formula & space group & case & method & ionisation energy [eV] \\
\hline
Be$_3$N$_2$ & R$\bar{3}$c, rhombohedral & (02$\bar{2}$1)-oriented surface, from the bulk band edges & ML-r2SCAN & 5.28 \\
Cd$_{12}$Te$_2$Se$_3$SO$_6$ & Pmn2$_1$, orthorhombic & (101)-oriented surface, from the bulk band edges & ML-r²SCAN+rVV10 & 5.78 \\
CsSc$_3$Ta$_2$W$_2$O$_{16}$ & P2/c, monoclinic & (010)-oriented surface, from the bulk band edges & ML-HSE06 & 6.80 \\
Na$_2$ZnH$_2$O & Cmc2$_1$, orthorhombic & (110)-oriented surface, from the bulk band edges & ML-HSE06 & 5.30 \\
LaSc2N3 & C2/m & (010) surface, from the bulk band edges & ML-r2SCAN & 2.71 \\
FeSb$_3$O$_6$ & Pc, monoclinic & (10$\bar{1}$)-oriented surface, from the bulk band edges & ML-r²SCAN+U & 5.83 \\
Cs$_2$BaGeCl$_6$ & P2$_1$/c, monoclinic & (120)-oriented surface, from the bulk band edges & ML-HSE06 & 6.16 \\
CaBe$_3$O$_4$ & Ama2, orthorhombic & (100)-oriented surface, from the bulk band edges & ML-HSE06 & 6.20 \\
Ca$_2$FeAsO$_6$ & P2$_1$/c, monoclinic & (10$\bar{1}$)-oriented surface, from the bulk band edges & ML-HSE06 & 7.16 \\
C$_{26}$H$_{20}$N$_2$O$_4$S$_4$ & P$\bar{1}$, triclinic & (010)-oriented surface, from the bulk band edges & ML-r²SCAN+rVV10 & 4.76 \\
GaY$_7$O$_{12}$ & R$\bar{3}$, rhombohedral & (01$\bar{1}$2)-oriented surface, from the bulk band edges & ML-HSE06 & 5.84 \\
Sr7Nb(AlO3)6 & R-3 & (01-12) surface, from the bulk band edges & ML-HSE06 & 3.26 \\